Approximate values from a learned model for known or invented materials (not calculations).

Task: estimate the ML-r2SCAN+rVV10 with HSE06 band edges result for ZrS2 monolayer/VS2 (remark: this method failed a lab check).
Answer: electron barrier 0.59 eV

Q: What does ML-r2SCAN+rVV10 give for WSi2N4 monolayer/NiSi2(111)?
A: The unrelaxed work of separation is 0.32 J/m².

Task: estimate the ML-DFT-r2SCAN result for trigonal ordered Ca3ZrTe1.5Se0.5P2 (P-3m1).
Answer: formation energy -1.68 eV per atom

Task: estimate the ML-r2SCAN+rVV10 result for the (111) surface of orthorhombic scandium monoboride (ScB) (Cmcm).
Answer: work function 3.45 eV

Q: What does ML-DFT-r2SCAN give for Be in the Al matrix (T = 450 K)?
A: The free energy of segregation to grain boundaries is -0.38 eV.

Task: estimate the ML-DFT-r2SCAN result for the neutral V(Be) defect in monoclinic Be2NbN3 (C2/c) (in the beryllium-rich limit).
Answer: formation energy 4.76 eV

Task: estimate the ML-r2SCAN+rVV10 with HSE06 band edges result for SnO2(101) (rutile type) covered by Mo(110).
Answer: electron barrier -0.31 eV

Task: estimate the ML-DFT-r2SCAN result for the (115) surface of tetragonal NiIr5Sn (P4/mmm).
Answer: work function 5.06 eV